Machine-learning estimates for possibly hypothetical materials

We ran ML-r2SCAN+rVV10 on melt-quenched amorphous Te56W22Se22 (remark: a learned potential made the glass) and found that its mass density ρ_m is 6.4 g/cm3.
We ran ML-r²SCAN on a-Fe61B29Mo10 (remark: a learned potential made the glass) and found that its mass density ρ_m is 7.5 g/cm3.